Output of a DFT surrogate for real and hypothetical materials (not simulated directly).

Within ML-r2SCAN+rVV10 with HSE06 band edges, AlGaN2 (010) (Pmc21) [wurtzite (10-10)]/InTaO4 (010) (P2/c) is found to have a valence band discontinuity ΔEv (positive if higher in AlGaN2) of 1.66 eV.
I-43d Sc4C3(100) on Ia-3 Lu2O3(100) was studied in ML-r2SCAN+rVV10 with HSE06 band edges, where its valence band discontinuity ΔEv (positive if higher in Sc4C3) equals 4.47 eV.
Within ML-r2SCAN+rVV10 with HSE06 band edges, Cmcm KCuO2(010) on Pm-3m CsHgF3(100) is found to have a valence band discontinuity ΔEv (positive if higher in KCuO2) of -0.17 eV.
Within ML-r2SCAN+rVV10 with HSE06 band edges, Sr3Sn2O7 (100) (Cmcm)/Cu2ZnSiTe4 (001) (I-42m) is found to have a valence band discontinuity ΔEv (positive if higher in Sr3Sn2O7) of -2.36 eV.
Within ML-r2SCAN+rVV10 with HSE06 band edges, GeTe (100) (Fm-3m)/SrMg2N2 (0001) (P-3m1), coincidence cell 2 is found to have a valence band discontinuity ΔEv (positive if higher in GeTe) of 0.87 eV.
P42/nmc ZrO2(001) on Fm-3m Ar(110) was studied in ML-r2SCAN+rVV10 with HSE06 band edges, where its valence band discontinuity ΔEv (positive if higher in ZrO2) equals 2.42 eV.
Within ML-r2SCAN+rVV10 with HSE06 band edges, CaI2 (0001) (P-3m1)/ZnGa2O4 (110) (Fd-3m) is found to have a valence band discontinuity ΔEv (positive if higher in CaI2) of 1.39 eV.
Within ML-r2SCAN+rVV10 with HSE06 band edges, NaI (100) (Fm-3m)/BaCu2O2 (001) (I41/amd) is found to have a valence band discontinuity ΔEv (positive if higher in NaI) of -1.20 eV.
P63/mmc MnTe(10-12) on C2/c BiO2(001) was studied in ML-r2SCAN+rVV10 with HSE06 band edges, where its valence band discontinuity ΔEv (positive if higher in MnTe) equals 2.20 eV.
CdZnTe2 (100) (P-4m2) [zincblende (110)]/TeO2 (101) (P41212) was studied in ML-r2SCAN+rVV10 with HSE06 band edges, where its valence band discontinuity ΔEv (positive if higher in CdZnTe2) equals 2.14 eV.
Hg3S2Cl2 (100) (I213)/Nd2Mo2O7 (100) (Fd-3m) was studied in ML-r2SCAN+rVV10 with HSE06 band edges (remark: 4f levels left out), where its valence band discontinuity ΔEv (positive if higher in Hg3S2Cl2) equals -1.74 eV.
Within ML-r2SCAN+rVV10 with HSE06 band edges, Pnma SrCO3(101) on Fm-3m HfO2(110) is found to have a valence band discontinuity ΔEv (positive if higher in SrCO3) of -1.14 eV.
Within ML-r2SCAN+rVV10 with HSE06 band edges, TiS3 (10-1) (P21/m)/BaMg2P2 (0001) (P-3m1) is found to have a valence band discontinuity ΔEv (positive if higher in TiS3) of -0.22 eV.
Within ML-r2SCAN+rVV10 with HSE06 band edges, Cu2ZnGeS4 (001) (I-42m)/CdP2 (100) (Pna21) is found to have a valence band discontinuity ΔEv (positive if higher in Cu2ZnGeS4) of -0.20 eV.
SmSI (0001) (R-3m)/SrGa2Te4 (010) (Cccm) was studied in ML-r2SCAN+rVV10 with HSE06 band edges (remark: 4f levels left out), where its valence band discontinuity ΔEv (positive if higher in SmSI) equals -2.48 eV.
Within ML-r2SCAN+rVV10 with HSE06 band edges, P-3m1 SnSe2(0001) on Cmcm Ta3N5(001) is found to have a valence band discontinuity ΔEv (positive if higher in SnSe2) of -0.76 eV.
Fd-3m La2Zr2O7(110) on I-43d Sc4C3(100) was studied in ML-r2SCAN+rVV10 with HSE06 band edges, where its valence band discontinuity ΔEv (positive if higher in La2Zr2O7) equals -4.20 eV.
Within ML-r2SCAN+rVV10 with HSE06 band edges, NaO (10-10) (P-62m)/SnS2 (0001) (P-3m1) is found to have a valence band discontinuity ΔEv (positive if higher in NaO) of 0.78 eV.
Na4OI2 (001) (I4/mmm)/MoTe2 (0001) (P63/mmc) was studied in ML-r2SCAN+rVV10 with HSE06 band edges, where its valence band discontinuity ΔEv (positive if higher in Na4OI2) equals -0.54 eV.
Within ML-r2SCAN+rVV10 with HSE06 band edges, InGaN2 (110) (Pmc21) [wurtzite (10-10)]/K2SiF6 (111) (Fm-3m) is found to have a valence band discontinuity ΔEv (positive if higher in InGaN2) of 5.13 eV.
Within ML-r2SCAN+rVV10 with HSE06 band edges, Immm RbO(011) on R-3m RbLaO2(0001) is found to have a valence band discontinuity ΔEv (positive if higher in RbO) of 0.81 eV.
SrMg2N2 (10-11) (P-3m1)/InN (11-20) (P63mc), coincidence cell 2 was studied in ML-r2SCAN+rVV10 with HSE06 band edges, where its valence band discontinuity ΔEv (positive if higher in SrMg2N2) equals 0.34 eV.
WS2 (0001) (P63/mmc)/Ba3P2O8 (0001) (R-3m) was studied in ML-r2SCAN+rVV10 with HSE06 band edges, where its valence band discontinuity ΔEv (positive if higher in WS2) equals 0.24 eV.
Within ML-r2SCAN+rVV10 with HSE06 band edges, ZnSe (110) (F-43m)/AgTaF6 (102) (P42/mcm) is found to have a valence band discontinuity ΔEv (positive if higher in ZnSe) of 1.79 eV.